| Crystal | Space group | Case | Method | Result |
|---|---|---|---|---|
| KCa3RhO6 | R-3c | - | ML-r2SCAN | calculated density 4.0 g/cm3 |
| hexagonal CaZrNi2Al4 | No. 187 | - | ML-r2SCAN | λ × ρ_0 18 ×10⁻¹⁶ Ω m² |
| orthorhombic Li4SnSe4 | No. 62 | - | ML-r²SCAN shifted to the HSE06 gap | predicted offset of the absorption onset above the band gap 0.13 eV |
| perovskite strontium cerate | - | - | ML-r²SCAN+SOC | conduction-band spin splitting 0 meV |
| monoclinic La2Bi4Pb2Au2O19 | No. 4 | at 300 K | ML-r2SCAN | 100 × τ_4ph⁻¹/τ_total⁻¹ for heat-carrying modes 10 |
| monoclinic PtSe2S6 | No. 12 | - | ML-r²SCAN+rVV10 | elastic stiffness C13 14 GPa |
| Fm-3m DyH2(111) on P63/mmc AgCoO2(0001) | - | - | ML-r²SCAN+rVV10 | shortest interatomic distance across the interface 1.9 Å |
| hexagonal Hf3CuAl3Si2 | No. 189 | - | ML-r2SCAN | Im ε_inter at ħω = 0.5 eV 62 |